Estimated by a model fitted to DFT

crystal; symmetry; case; theory; remark; result
zinc-blende GaAs; -; nearest-neighbor pair of a C interstitial and Al at a Ga site; ML-HSE06; -; binding energy (positive if they attract) (between neutral defects) 0.34 eV
θ-Al2O3; -; Si replacing an Al atom beside S in place of one O atom; ML-estimated HSE06; -; binding energy (positive if they attract) (between neutral defects) 0.45 eV
GaSb; F-43m; Ta interstitial in charge state +2, zinc-blende; surrogate r2SCAN; -; activation energy for migration 1.51 eV
wurtzite AlN; -; Ca on Al's site next to Mn on Al's site; ML-estimated HSE06; shallow levels aren't counted; E_C − ε(+1/0) 4.43 eV
diamond; -; S on C's site next to interstitial N; surrogate HSE06; -; energy lowering upon pairing, S_C(+1) + N_i(0) → S_C–N_i(+1) 3.43 eV
hexagonal GaN; -; F_N substitutional defect as a nearest neighbour of substitutional Se on the N site; ML-estimated HSE06; -; energy gain upon F_N(0) + Se_N(+1) → F_N–Se_N(+1) 0.71 eV
Hf0.5Zr0.5O2 in hafnia's polar orthorhombic form, with Hf and Zr in alternate (001) planes; -; complex of substitutional W on the Hf site and the C_i defect at nearest-neighbour separation; ML-predicted HSE06; shallow levels aren't counted; thermodynamic charge transition level (+4/+2) from the valence band 2.72 eV
2H-MoS2; -; nearest-neighbor pair of a V_S vacancy and sodium in place of one molybdenum atom; estimated HSE06; shallow levels aren't counted; ε(0/-1) referenced to the valence band edge 0.14 eV
monoclinic ZrO2; -; Sc_Zr-Ni_i complex; ML-HSE06; shallow levels aren't counted; transition level above valence band (+1/0) 2.43 eV
zinc-blende ZnSe; F-43m; Al on the Zn sublattice immediately neighbouring Ge on the Zn sublattice; ML-estimated HSE06; -; E_B (neutral) 0.2 eV
fluorite CaF2; -; 0 state of interstitial Cr atoms; estimated HSE06; -; migration barrier 0.91 eV
Y2O3; Ia-3; Hf migration by the interstitial mechanism, bixbyite, charge +4; ML-estimated r2SCAN; -; activation energy for migration 2.04 eV